Estimated by a model fitted to DFT

{"compound": "Cmcm TaB(111) on Im-3m Ta(110)", "method": "estimated r2SCAN+rVV10", "work of separation [J/m²]": 5.38}
{"compound": "Au(111) [Fm-3m] covered by WC(10-10) [P-6m2]", "method": "estimated r2SCAN+rVV10", "work of separation [J/m²]": 2.35}
{"compound": "I4/mmm La2BiO2(101) on Pnma BaCl2(001)", "method": "estimated r2SCAN+rVV10", "remark": "this method failed a lab check: work of separation", "work of separation [J/m²]": 0.63}
{"compound": "R-3m AgScO2(01-12) on Pnma Ca3AsN(100)", "method": "estimated r2SCAN+rVV10", "work of separation [J/m²]": 1.18}
{"compound": "BaTiO3(210) [P4mm] covered by KPrTe2(0001) [R-3m]", "method": "estimated r2SCAN+rVV10", "work of separation [J/m²]": 0.79}
{"compound": "Pbcn Mo2C(101) on Im-3m Fe(110)", "method": "estimated r2SCAN+rVV10", "work of separation [J/m²]": 4.23}
{"compound": "NbSb2(10-1) [C2/m] covered by Nb(110) [Im-3m]", "method": "estimated r2SCAN+rVV10", "work of separation [J/m²]": 2.5}
{"compound": "ZrRu(100) [Pm-3m] covered by Tm(10-11) [P63/mmc]", "method": "estimated r2SCAN+rVV10", "work of separation [J/m²]": 4.17}
{"compound": "Pt3Sn(111) coating on Ti-terminated 211 MAX-type Ti2AlC(0001)", "method": "estimated r2SCAN+rVV10", "remark": "this method has passed no lab check, and failed one on pairs that react", "work of separation [J/m²]": 5.03}
{"compound": "Cmcm YGe(111) on R3m GeTe(11-20)", "method": "estimated r2SCAN+rVV10", "remark": "this method failed a lab check: work of separation", "work of separation [J/m²]": 1.14}
{"compound": "FeAs2(010) [Pnnm] covered by ZrGe2(001) [Cmcm]", "method": "estimated r2SCAN+rVV10", "remark": "this method failed a lab check: work of separation", "work of separation [J/m²]": 1.63}
{"compound": "Fm-3m Rh(100) on Fdd2 Sr3As4(110)", "method": "estimated r2SCAN+rVV10", "remark": "this method failed a lab check: work of separation", "work of separation [J/m²]": 2.66}
{"compound": "TaSb2(10-1) [C2/m] covered by Y2C(0001) [R-3m]", "method": "estimated r2SCAN+rVV10", "work of separation [J/m²]": 2.34}
{"compound": "BaAg5(0001) [P6/mmm] covered by MnSb(10-10) [P63/mmc]", "method": "estimated r2SCAN+rVV10", "work of separation [J/m²]": 1.34}
{"compound": "Cu2O(111) [Pn-3m] covered by SiC(111)A [F-43m]", "method": "estimated r2SCAN+rVV10", "work of separation [J/m²]": 2.77}
{"compound": "ZrTe3(10-1) [P21/m] covered by Rh(100) [Fm-3m]", "method": "estimated r2SCAN+rVV10", "work of separation [J/m²]": 2.78}